Estimated by a model fitted to DFT

* InGaZnO4 in P2/m, complex of a Na_Ga substitution and Y substituting for Ga, an ordered alloy: surrogate HSE06 binding energy of the 0 complex 0.28 eV
* 3C-SiC, Sb substituting for Si next to interstitial N: estimated HSE06 binding energy of the neutral pair 0.93 eV